These calculated values have been blurred a little, so none is exact

With approximate HSE06, we obtain for a Si_Ga-Ca_Ga pair in beta-Ga2O3 a donor ionization energy (+/0) of 3.41 eV.